Machine-learning estimates, not calculations

ML-r2SCAN+rVV10 run on P-43m Cu3NbS4(100)/P4_2/nmc ZrO2(001) interface finished: ideal work of separation = 0.6 J/m^2